However they are worded, all statements below give machine-learned estimates of the named method's results, not calculations or measurements. Some random noise has been added.

With the ML-HSE06 functional, the pair binding energy for one Pt atom in place of a host Mo atom directly beside substitutional B on the Mo site in monolayer MoS2 (remark: all defects neutral) works out to 2.2 eV.
For a single Bi atom replacing O and Ti substituting for Al on neighbouring sites in α-Al2O3, we find the ML-HSE06 defect binding energy (pair and separate parts all uncharged, positive means bound) to be 4.1 eV.
The ML-HSE06 value of the binding energy (neutral pair relative to its separate neutral parts, positive if bound) for the nearest-neighbour pair of a single H interstitial and Te at a site normally held by O in α-Al2O3 is about 0.0 eV.
With ML-HSE06, the pair stabilization energy (energy saved by combining two neutral defects into a neutral complex) for the nearest-neighbour pair of interstitial Co and a single Pt interstitial in hafnon, HfSiO4 is 1.9 eV.
The ML-HSE06 result for the complex binding energy (sum of the two neutral formation energies minus that of the neutral pair) of the O_i defect adjacent to the Cl-on-O substitution in ZnO is 0.8 eV.
This section concerns the O vacancy adjacent to Pd at a site normally held by Ga in Ga2O3 (C2/m), whose binding energy (neutral pair relative to its separate neutral parts, positive if bound) in ML-HSE06 is about 0.61 eV.
The table lists the ML-HSE06 binding energy (neutral pair relative to its separate neutral parts, positive if bound) for Ta at an interstitial site immediately neighbouring Cd on the Ge sublattice in rutile GeO2 as 5.4 eV.
